Estimates for ideal, clean interfaces

Formula & Theory & Remark & Work of separation W_sep [J/m2] \\
\hline
LiF(100) with a PtGe2(110) overlayer & estimated r2SCAN+rVV10 & this method failed a lab check: work of separation & 0.21 \\
Rb2Se(110) with a Mo(100) overlayer & estimated r2SCAN+rVV10 & this method failed a lab check: work of separation & 1.03 \\
ZnSe2(100) with a ZrN(100) overlayer & estimated r2SCAN+rVV10 & this method failed a lab check: work of separation & 1.8 \\
Pd(001) deposited on YAlO3(001) (orthorhombic perovskite structure) & estimated r2SCAN+rVV10 & this method failed a lab check: a work of adhesion's change between two substrates & 1.5 \\
PrMg2(100) with an IrO2(110) overlayer & estimated r2SCAN+rVV10 & - & 5.16 \\
Fm-3m YSb(100) on P4/nmm BaHI(001) & estimated r2SCAN+rVV10 & this method failed a lab check: work of separation & 0.21 \\
BaZrN2(001) with a LiZnP(110) overlayer & estimated r2SCAN+rVV10 & - & 0.72 \\
Ama2 Sr2SnS4(100) on R-3c LaAlO3(10-14) & estimated r2SCAN+rVV10 & - & 0.79 \\
BeSe(111)A with a HfS2(0001) overlayer & estimated r2SCAN+rVV10 & - & 0.44 \\
Ru2Si(100) with a LuIr2(110) overlayer & estimated r2SCAN+rVV10 & - & 5.08 \\
BaGeO3(001) with a Sc2C(10-10) overlayer & estimated r2SCAN+rVV10 & this method failed a lab check: work of separation & 1.56 \\
ScNiBi(110) with a MgF2(110) overlayer & estimated r2SCAN+rVV10 & - & 1.07 \\
P4/mmm FeNi(101) on R-3m AgInO2(01-12) & estimated r2SCAN+rVV10 & this method failed a lab check: work of separation & 2.05 \\
Pa-3 CuS2(110) on Fddd Sc2Te3(001) & estimated r2SCAN+rVV10 & this method failed a lab check: work of separation & 0.95 \\
YbPd(111) with an YPt2(111) overlayer & estimated r2SCAN+rVV10 & - & 3.06 \\
Si(110) with a Nb2AlC(0001) overlayer & estimated r2SCAN+rVV10 & this method failed a lab check: work of separation & 4.26 \\
PtO2(110) with a CdTe(100) overlayer & estimated r2SCAN+rVV10 & - & 1.7 \\
β-W(110) with an Al(111) overlayer & estimated r2SCAN+rVV10 & - & 4.33 \\
Si2N2O(100) with a TiSb2(112) overlayer & estimated r2SCAN+rVV10 & this method failed a lab check: work of separation & 2.82 \\
Au(111) on Mo2B(101) (CuAl2 structure) & estimated r2SCAN+rVV10 & this method has passed no lab check, and failed one on pairs that react & 3.2 \\
YN(100) with a Sn(101) overlayer & estimated r2SCAN+rVV10 & this method failed a lab check: work of separation & 1.07 \\
Sc3InN(111) with an AcH2(111) overlayer & estimated r2SCAN+rVV10 & - & 1.69 \\
RbO(001) with a TiSi2(001) [Fddd] overlayer & estimated r2SCAN+rVV10 & this method failed a lab check: work of separation & 0.36 \\
NbGa3(112) with a Nb5B6(010) overlayer & estimated r2SCAN+rVV10 & - & 3.9 \\
CoAl2O4(100) with a NaCl(100) overlayer & estimated r2SCAN+rVV10 & - & 0.89 \\
Pm-3m SrZrO3(100) on P-42m AgIn5Se8(001) & estimated r2SCAN+rVV10 & - & 0.67 \\
LaSeF(10-10) with a NbAu2(10-11) overlayer & estimated r2SCAN+rVV10 & this method failed a lab check: work of separation & 0.96 \\
V3B4(001) with an Ag2F(01-11) overlayer & estimated r2SCAN+rVV10 & - & 2.95 \\
CoAl(100) with a Hf3Ge2(111) overlayer & estimated r2SCAN+rVV10 & - & 5.07 \\
BaMoO3(100) with an ErMg(110) overlayer & estimated r2SCAN+rVV10 & - & 3.07 \\
Ge(100) with a NbC(100) overlayer & estimated r2SCAN+rVV10 & this method failed a lab check: work of separation & 1.32 \\
NaMgF3(001) with a Ta6S(10-1) overlayer & estimated r2SCAN+rVV10 & this method failed a lab check: work of separation & 0.98 \\